To the reader: each result here is what a machine-learned model estimates the named functional would give, not a calculation or measurement. Some random noise has been added.

The dopant segregation energy for one Sc atom in an interstitial position placed at the PdSn (relaxed from COD 9008938)-on-Si(111) interface (remark: an idealized interface), according to estimated r2SCAN, is -2.2 eV.
The estimated r2SCAN number for the segregation energy per atom (most stable interface position minus a position inside the semiconductor) of interstitial Pt at the interface between Ca (fcc) and Si(111) (remark: an idealized interface) is -3.2 eV.
If estimated r2SCAN is used for the Te_Si substitutional defect at the TiAl2/Si(111) interface (remark: an idealized interface), the resulting minimum segregation energy (interface minus semiconductor interior, at the most favourable site) is about -1.70 eV.
For reference, the estimated r2SCAN interfacial dopant segregation energy for As substituting for Ge at the Ge(111) face beneath a layer of TaNi2 (remark: an idealized interface) is about -1.4 eV.
Density functional theory with estimated r2SCAN puts the segregation energy (negative when the best interface site is more stable than a site inside the semiconductor) for an extra Sc atom between lattice sites where amorphous Y2O3 meets Si(001) (remark: an idealized interface; a learned potential made the glass) at -3.3 eV.
Going by estimated r2SCAN, the energy of segregation (dopant at the optimal interface site minus dopant in the semiconductor) for substitutional Te on the Si site at the interface of SiGe(110) with an overlayer of Mo3Si (A15) (remark: an idealized interface) should be about -1.9 eV.
The estimated r2SCAN value of the segregation energy (minimum dopant energy over interface sites minus its energy within the semiconductor) for N at a site normally held by Si at the plane of contact between amorphous Zr0.7La0.3O1.85 and Si(001) (remark: an idealized interface; a learned potential made the glass) is about -2.4 eV.
At the estimated r2SCAN level, the dopant segregation energy (best interface site relative to the semiconductor interior, negative if the interface is preferred) for Se substituting for Ge in the interfacial region of RhSi/Ge(001) (remark: an idealized interface) is -1.8 eV.
This section concerns Ti3Au on Si(001) with In substituting for Si at the interface (remark: an idealized interface), whose interface segregation energy in estimated r2SCAN is about -1.5 eV.
The short answer is that the estimated r2SCAN interface segregation energy (lowest-energy interface site minus semiconductor bulk site) for an interstitial vanadium atom at the Cd/Si(111) interface (remark: an idealized interface) is -0.7 eV.
For reference, the estimated r2SCAN interfacial segregation energy for interstitial Zn at the interface of Si(110) with an overlayer of V3Ge (remark: an idealized interface) is -2.2 eV.
The value we adopt for the estimated r2SCAN interface segregation energy (lowest-energy interface site minus semiconductor bulk site) of the Ti2Pd/Ge(110) interface with the Fe interstitial (remark: an idealized interface) is -3.6 eV.
According to estimated r2SCAN, the segregation energy (negative when the best interface site is more stable than a site inside the semiconductor) for one Mg atom in place of a host Si atom at the boundary between Si(001) and a film of ScRh3 (remark: an idealized interface) equals -3.6 eV.
As for the Nb/Si(110) heterointerface hosting the Pt interstitial (remark: an idealized interface), the interface segregation energy (referenced to the dopant inside the semiconductor, negative if the best interface site attracts it) with estimated r2SCAN comes out at -3.2 eV.
Checked the estimated r2SCAN best-site segregation energy for an extra Co atom between lattice sites at the buried interface of amorphous Si0.9Ge0.1O2-covered Si(001) (remark: an idealized interface; a learned potential made the glass) and got -0.4 eV.
What does estimated r2SCAN give for the solute segregation energy (energy with the dopant at its preferred interface site less that with it in the semiconductor) of an interstitial Ru atom at the junction of HfIr3 and Si(111) (remark: an idealized interface)? -1.8 eV.
